Estimated by a model fitted to DFT

polar orthorhombic HfO2, interstitial iron (Fe(i)) diffusion, net charge 0 by ML-r2SCAN meta-GGA → migration barrier 1.43 eV
diamond-cubic Si, interstitial vanadium diffusion, singly positive by ML-estimated r2SCAN meta-GGA → migration barrier 1.18 eV
wurtzite GaN, gallium–tungsten complex (Ga(i)–W(Ga)) by ML-estimated HSE06 hybrid DFT → Eb for neutral defects (positive means attraction) 2.19 eV